Estimates, from a fitted model

For each compound: ML-estimated band gap [electron volts]; ML-estimated characteristic Debye temperature [K]
In22Bi4S38 = 1.70 237
Ca2Mg2Cr2O7 = 3.26 663
Gd1.85Eu0.15Mo3O12 = 3.66 325
Ga0.3In1.7Se3 = 1.92 189
Sr2SmNbS6 = 1.49 291
Sc4SiC4 (P63mc) = 1.25 687
K2TbCu3Te4 = 1.17 180
Cs4Sb2Se11 = 1.76 128
K0.6Cs0.4S (P-62m, hexagonal) = 2.35 185
Ba2WReO6 = 0.51 367
Cs3.4Rb0.6CuSb2Cl12 = 1.27 147
Cd0.05Zn0.95Rh2Se4 = 1.02 250
Gd2Ga2FeTe4S3 = 0.92 213
PtBaS3 = 1.39 197
Eu0.88Ba0.12O = 1.22 331
Ga0.32In3.68S7Se4Sr5 = 2.63 224
ZrPtSe3 = 0.89 195
Ga0.8Al0.2F2.62S0.49H0.49 = 5.53 355
pyrochlore Nd2Tc2O7 = 1.25 462
Bi2Se2.37S0.63 = 0.40 181
Al0.86Ga0.14Sb0.467As0.533 (F-43m, cubic) = 1.54 327
K3B6H12S4Br = 5.26 283
K4Na15MgSn3As11 = 0.92 239
NaTlCdO3 = 2.42 292
EuLuO3 = 3.81 378
EuTaS4 = 1.42 230
K2InGaTe4 = 1.65 157
TbCu2.2Rb0.8Te3 = 1.07 175
GaAgSe0.4S1.6 = 2.44 238
RbAg2PS4 = 2.97 214
Hg0.08Ni0.92MoO4 = 2.02 395
La2Al0.0066Ga0.3234SbS5 = 1.87 259